Neural-network predictions for real and hypothetical materials:

Al2Si2O7 (space group C2/m), at 300 K by ML-DFT (r2SCAN) → phonon thermal conductivity of the isotopically pure crystal 15.2 W/(m·K)
FeAsO4 (space group Pnma), at 300 K by ML-r2SCAN+U → phonon thermal conductivity of the isotopically pure crystal 6.6 W/(m·K)
B2(HAsO3)3 (space group R3m), at 300 K by ML-DFT (r2SCAN) → phonon thermal conductivity of the isotopically pure crystal 1.91 W/(m·K)
CaPbTi2O6 (space group Amm2), at 300 K by ML-r2SCAN+U → phonon thermal conductivity of the isotopically pure crystal 4.3 W/(m·K)
Zn3Al2As4 (space group C2/c), at 300 K by ML-DFT (r2SCAN) → phonon thermal conductivity of the isotopically pure crystal 2.10 W/(m·K)
TiMnNi5B2O12 (space group R3), at 300 K by ML-r2SCAN+U → phonon thermal conductivity of the isotopically pure crystal 11.5 W/(m·K)
PbThMo10Re2Se6S10 (space group P-1), at 300 K by ML-DFT (r2SCAN) → phonon thermal conductivity of the isotopically pure crystal 1.02 W/(m·K)
Li3BaMnN3 (space group R-3) by ML-r2SCAN+rVV10 → average LTC at room temperature excluding isotope scattering, from r2SCAN Boltzmann transport calculations 4.3 W/(m·K)
MgBeGe2P4 (space group I-4) by ML-DFT (r2SCAN) → average LTC at room temperature excluding isotope scattering, from r2SCAN Boltzmann transport calculations 31.3 W/(m·K)
Cs2Na2HfSe4 (space group P-1), at 300 K by ML-r2SCAN+rVV10 → phonon thermal conductivity of the isotopically pure crystal 0.45 W/(m·K)
ordered Mg0.5Cd0.5O (space group I4_1/amd) by ML-DFT (r2SCAN) → average LTC at room temperature excluding isotope scattering, from r2SCAN Boltzmann transport calculations 7.5 W/(m·K)
Li6AlCo2H15 (space group P-1), at 300 K by ML-DFT (r2SCAN) → phonon thermal conductivity of the isotopically pure crystal 3.4 W/(m·K)
AgBeF6 (space group P-1), at 300 K by ML-DFT (r2SCAN) → phonon thermal conductivity of the isotopically pure crystal 3.4 W/(m·K)
SrCaSmRuO6 (space group Pc), at 300 K by ML-DFT (r2SCAN) → phonon thermal conductivity of the isotopically pure crystal 2.56 W/(m·K)
K12CuNi2O12 (space group Amm2), at 300 K by ML-DFT (r2SCAN) → phonon thermal conductivity of the isotopically pure crystal 1.07 W/(m·K)
CdGeN2 (space group I-42d), at 300 K by ML-DFT (r2SCAN) → phonon thermal conductivity of the isotopically pure crystal 28.3 W/(m·K)
ZnIn2SiP4 (space group I-42m), at 300 K by ML-r2SCAN+rVV10 → phonon thermal conductivity of the isotopically pure crystal 25.7 W/(m·K)
NaYOsH6 (space group F-43m) by ML-DFT (r2SCAN) → average LTC at room temperature excluding isotope scattering, from r2SCAN Boltzmann transport calculations 9.7 W/(m·K)
BaZnMgSbAs (space group Cmc2_1), at 300 K by ML-r2SCAN+rVV10 → phonon thermal conductivity of the isotopically pure crystal 2.08 W/(m·K)
ordered Ca0.25Sr0.75ZrO3 (space group P-1) by ML-DFT (r2SCAN) → average LTC at room temperature excluding isotope scattering, from r2SCAN Boltzmann transport calculations 3.3 W/(m·K)
ordered Sr0.5Ca0.5InGaTe4 (space group P1) by ML-DFT (r2SCAN) → average LTC at room temperature excluding isotope scattering, from r2SCAN Boltzmann transport calculations 0.51 W/(m·K)
CuSO4 (space group C2/c), at 300 K by ML-DFT (r2SCAN) → phonon thermal conductivity of the isotopically pure crystal 5.1 W/(m·K)
V8Cr3GaO26 (space group P31c), at 300 K by ML-r2SCAN+U → phonon thermal conductivity of the isotopically pure crystal 3.6 W/(m·K)
SrY2NiO5 (space group Immm), at 300 K by ML-r2SCAN+U → phonon thermal conductivity of the isotopically pure crystal 2.48 W/(m·K)
La2SnTiO6 (space group P2_1/c), at 300 K by ML-r2SCAN+U → phonon thermal conductivity of the isotopically pure crystal 2.18 W/(m·K)
K4BeSb2 (space group R-3m), at 300 K by ML-r2SCAN+rVV10 → phonon thermal conductivity of the isotopically pure crystal 1.20 W/(m·K)
Cs6Tl2Cd6S11 (space group C2/m) by ML-DFT (r2SCAN) → average LTC at room temperature excluding isotope scattering, from r2SCAN Boltzmann transport calculations 0.36 W/(m·K)
Eu2NbSb2Pt3O8 (space group P213) by ML-r2SCAN+D4 → average LTC at room temperature excluding isotope scattering, from r2SCAN Boltzmann transport calculations 1.45 W/(m·K)
Sc2CoCrO6 (space group R-3), at 300 K by ML-r2SCAN+U → phonon thermal conductivity of the isotopically pure crystal 13.0 W/(m·K)
Zn2SiTe4 (space group I-42m), temperature: 300 by ML-r2SCAN+rVV10 → average LTC at room temperature excluding isotope scattering, from r2SCAN Boltzmann transport calculations 5.7 W/(m·K)
TlSbS2 (space group C2/c) by ML-r2SCAN+rVV10 → average LTC at room temperature excluding isotope scattering, from r2SCAN Boltzmann transport calculations 0.72 W/(m·K)
AgSi2P3 (space group P3), at 300 K by ML-r2SCAN+rVV10 → phonon thermal conductivity of the isotopically pure crystal 4.3 W/(m·K)